Fm-3m Au(111) on I-4 Cu2ZnSnS4(100); ML-r²SCAN+rVV10 (remark: this method failed a lab check); interface separation energy: 1.14 J m⁻²
Pm-3m KHgF3(110) on P-4m2 Ga2AsP(100) [zincblende (110)]; ML-r²SCAN+rVV10 (remark: this method failed a lab check); interface separation energy: 1.49 J m⁻²
Ba3SiO5 (I4/mcm), N on O's site; ML-DFT-HSE06 (remark: further charges may be stable); (-1/0) charge transition level above the VBM: 1.49 eV
Cr4Al2Se9 (P-3c1); ML-r²SCAN and HSE06; total (electronic + ionic) dielectric constant: 16.2
a-Ta–Y–Zr–O–N (20.3 at.% Ta, 11.7 at.% Y, 2.4 at.% Zr, 50.5 at.% O and 15.1 at.% N); ML-r²SCAN+rVV10 (remark: a learned potential made the glass); Young's modulus of elasticity: 119 GPa
AgCu8Y2La2 (P6/mmm); ML-DFT-r2SCAN; estimated E_gap: 0.00 eV
Sr11Ru6O8(AsO3)2(AsO4)6 (R-3m); ML-r²SCAN+U; modulus of rigidity: 52 GPa
a-Nb24.9Al5.1O70; ML-r²SCAN+rVV10 (remark: a learned potential made the glass); Young's modulus of elasticity: 70 GPa
bismuth in copper at 750 K; ML-DFT-r2SCAN; segregation free energy at grain boundaries (ΔF_seg): -1.02 eV
SrMgAl4 (P6/mmm); ML-DFT-r2SCAN; modulus of rigidity: 30.5 GPa
GaSb24P7S48 (Cm); ML-r²SCAN+D4; K_0: 22.6 GPa
a-Ge–Al–La–O–N (22.6 at.% Ge, 10 at.% Al, 4.4 at.% La, 55.4 at.% O and 7.6 at.% N); ML-DFT-r2SCAN (remark: a learned potential made the glass); formation energy per atom: -2.35 eV atom⁻¹
(100) UAg4S5 surface (I4/m), from the bulk band edges; ML-DFT-HSE06; ionization energy: 5.85 eV
DyLuCu2O4 (R-3m), Dy and Lu on each other's sites, charge: 0; ML-DFT-r2SCAN; defect formation energy E_form of a closely spaced antisite pair: 0.11 eV
amorphous ZrO2/crystalline V3Pt interface, interfacial oxygen 2 nm⁻²; ML-DFT-r2SCAN (remark: a learned potential made the glass); unrelaxed work of adhesion: 3.90 J m⁻²
ZrNiMgO4 (P2/c); ML-r²SCAN+U and PBEsol+U; total (electronic + ionic) dielectric constant: 14.9
WLuO4Cl (P4/nmm); ML-DFT-r2SCAN (remark: without LO-TO splitting); highest Γ-point phonon frequency: 1017 1/cm
fcc Ag(110) on trigonal Ta2C(0001); ML-r²SCAN+rVV10 (remark: this method failed a lab check); interface separation energy: 3.25 J m⁻²
HfY (P-6m2); ML-r²SCAN, from the Fermi surface; ⟨ħω_p⟩: 3.26 eV
Ga2SnSe4 (C2); ML-DD-r²SCANH with spin-orbit coupling; estimated E_gap: 2.01 eV
Pt3Sn/CdZnTe2(110) metal-semiconductor junction; ML-r²SCAN with HSE06 band edges (remark: this method failed a lab check); n-SBH: 0.66 eV
(001) Ca3GeTe surface (Pnma); ML-DFT-r2SCAN; surface energy: 0.59 J m⁻²
AlSb/In0.375Al0.625As0.25Sb0.75 on InP(001); ML-HSE06+SOC (remark: this method failed a lab check); band offset CBM(In0.375Al0.625As0.25Sb0.75) − CBM(AlSb): 0.05 eV
amorphous B91Ge9 oxide; ML-r²SCAN+rVV10 (remark: a learned potential made the glass); Young's modulus of elasticity: 31.1 GPa